Estimates from a network trained on simulations for possibly hypothetical materials (not first-principles results):

ML-r2SCAN+rVV10 run on a-Ti0.4Ta0.35In0.19Sn0.06O2.08 (remark: a learned potential made the glass) finished: E_form = -2.90 eV per atom
ML-r2SCAN+rVV10 run on a-Si–C–N (6 at.% Si, 90 at.% C and 4 at.% N, mass density 2.609 g cm⁻³) (remark: a learned potential made the glass) finished: E_form = 0.53 eV per atom
ML-r2SCAN+rVV10 run on a-Zr0.79Ba0.11Al0.1O1.84 (remark: a learned potential made the glass) finished: E_form = -3.60 eV per atom
ML-r2SCAN+rVV10 run on a-Al0.6Si0.29Ga0.11O1.645 (remark: a learned potential made the glass) finished: E_form = -2.98 eV per atom